Rough figures, taken from calculations and perturbed at random

At the approximate r²SCAN level, F migration by the interstitial mechanism in GeO2 [P42/mnm] (rutile, charge -1) shows a migration barrier (along [0 0 1]) of 0.79 eV.
According to approximate HSE06, Zr migration by the vacancy mechanism in Al2O3 [R-3c] (corundum, on Al's site, paired with a vacancy of Al, charge -2) has a migration barrier (in all three dimensions) of 2.43 eV.
At the approximate HSE06 level, the B(Si)–N(O) complex in quartz (silica) [P3221] (remark: B_Si–N_O(+3) may not be converged; the host may rearrange around B_Si–N_O(+3)) shows a binding energy (positive if they attract) (Fermi level at the valence band's top) of 3.24 eV.
According to approximate r²SCAN, Ge migration by the interstitial mechanism in SiC [F-43m] (3C, charge +4) has a migration barrier (in all three dimensions) of 3.17 eV.
At the approximate HSE06 level, S on O's site next to Sn on Hf's site in monoclinic HfO2 [P21/c] (remark: S_O–Sn_Hf(+8) has rearranged away from the named sites; the host may rearrange around S_O–Sn_Hf(+8); S_O–Sn_Hf(+8) may not be converged; S_O(+8) may not be converged; a level of S_O–Sn_Hf may be missing) shows a binding energy (positive if they attract) (S_O(+8) + Sn_Hf(0) → S_O–Sn_Hf(+8)) of -0.5 eV.
According to approximate HSE06, the H(i)–H(i) complex in h-boron nitride [P63/mmc] (remark: H_i–H_i(+2) is lower with its parts further apart) has a binding energy (positive if they attract) (H_i(+1) + H_i(+1) → H_i–H_i(+2)) of -0.71 eV.
According to approximate HSE06, O on N's site next to a vacancy of N in Si2N2O [Cmc21] (remark: v_N can rearrange into a lower defect) has a binding energy (positive if they attract) (O_N(-1) + v_N(-1) → O_N–v_N(-2)) of 0.34 eV.
According to approximate HSE06, Ni(i) diffusion in β-gallium(III) oxide (1+ charge state, unpaired electrons: 1) has a migration barrier (along [0 1 0]) of 0.29 eV.
According to approximate r²SCAN, Sn(i) diffusion in zinc oxide (ZnO) (4+ charge state) (remark: r2SCAN's barrier changed by +0.32 eV from the smaller supercell to the larger, so it may not be converged in the cell's size; In r2SCAN another form that isn't compact lies up to 0.3 eV below the one that the barrier counts from) has a migration barrier (within the (0 0 1) plane) of 1.86 eV.
According to approximate HSE06, the C(Ga)–Li(Ga) complex in gallium nitride (GaN) has a transition level above valence band (0/-1) of 1.25 eV.
According to approximate HSE06, the N(O)–Si(In) complex in bixbyite indium(III) oxide [Ia-3] (remark: N_O–Si_In(+5) has rearranged away from the named sites; N_O–Si_In(+5) may not be converged; the host may rearrange around N_O–Si_In(+5)) has a transition level above valence band (+5/+4) of 0.02 eV.
According to approximate HSE06, C on N's site next to Mg on Al's site in wurtzite AlN [P63mc] (remark: C_N–Mg_Al(+5) can rearrange into a lower defect; C_N–Mg_Al(+5) may not be converged; C_N(+5) may not be converged) has a binding energy (positive if they attract) (Fermi level at the valence band's top) of 2.93 eV.
At the approximate HSE06 level, the F(O)–F(O) complex in tetragonal hafnium silicate (HfSiO4) [I41/amd] (remark: the host may rearrange around F_O–F_O(-2); some electrons of F_O–F_O(-4) may be the host's own) shows a transition level above valence band (-2/-4) of 7.37 eV.
According to approximate HSE06, the germanium–vacancy pair moving on the scandium sublattice in bixbyite scandia (2- charge state) has a migration barrier (in all three dimensions) of 2.48 eV.
At the approximate HSE06 level, As(i) diffusion in diamond-cubic carbon (1- charge state) (remark: The program warned of excitonic_instability at the lowest form or on the highest hop, so an electronic state may not be the lowest; At the highest saddle the closed shell isn't the lowest electronic state; If the spin changes on the way, to 2 unpaired electrons, the barrier in r2SCAN could be as low as 7.31 eV; If the spin changes on the way, to 2 unpaired electrons, the barrier in HSE06 could be as low as 7.57 eV) shows a migration barrier (in all three dimensions) of 8.55 eV.
At the approximate HSE06 level, the Li(Zn)–W(In) complex in monoclinic IGZO (InGaZnO4) [P2/m] (alloy with ordered site occupancy) shows a binding energy (positive if they attract) (Fermi level at the conduction band's bottom) of 0.33 eV.
At the approximate HSE06 level, the C(P)–Mg(In) complex in indium phosphide (InP) shows a binding energy (positive if they attract) (C_P(-1) + Mg_In(-1) + h⁺ → C_P–Mg_In(-1)) of -0.03 eV.
According to approximate r²SCAN, Pt(i) diffusion in silicon (Si) (neutral charge state) has a migration barrier (in all three dimensions) of 0.49 eV.
According to approximate HSE06, the La(Zr)–Y(Zr) complex in baddeleyite (zirconium dioxide) (remark: the host may rearrange around La_Zr–Y_Zr(+2); the host may rearrange around La_Zr(+1); the host may rearrange around Y_Zr(+1)) has a binding energy (positive if they attract) (La_Zr(+1) + Y_Zr(+1) → La_Zr–Y_Zr(+2)) of 0.4 eV.
At the approximate HSE06 level, the Cu(Ga)–Ga(As) complex in gallium arsenide (GaAs) (remark: Cu_Ga–Ga_As can rearrange into a lower defect) shows a binding energy (positive if they attract) (Cu_Ga(-1) + Ga_As(+1) → Cu_Ga–Ga_As(0)) of 1.16 eV.
At the approximate r²SCAN level, H(i) diffusion in rhombohedral LAO (1+ charge state) shows a migration barrier (in all three dimensions) of 0.09 eV.
At the approximate HSE06 level, O on P's site next to a vacancy of P in zinc-blende GaP [F-43m] (remark: the host may rearrange around O_P–v_P(0); O_P–v_P can rearrange into a lower defect; v_P can rearrange into a lower defect) shows a binding energy (positive if they attract) (between neutral defects) of 1.16 eV.